Estimates, from a fitted model

ML-estimated bandgap [electronvolts]:
Mn3VCu4O3F9 = 2.47
GeS0.6Se0.4 = 1.39
LiTa0.49P0.51O3 = 4.89
Cl3GaO9 = 6.68
Ag5As0.99P0.01S4 = 1.51
B3O7RbSi = 7.32
GaGe0.8Si0.2S3 = 2.71
As5Mn4S12Tl = 1.87